compound, symmetry, system, theory, remark, result
LaZn2Ga5, Immm, -, ML-r²SCAN, -, K0 70 GPa
Ta3Sb2S4O6F5, P-1, -, ML-r²SCAN+U, -, predicted E_gap 1.87 eV
(11-20) IrLaBa3O6 surface, R-3c, from the bulk band edges, ML-HSE, -, ionisation energy 2.67 eV
amorphous Si77Sr13B10 oxide, -, -, ML-r²SCAN+rVV10, a learned potential made the glass, Young's modulus E 58 GPa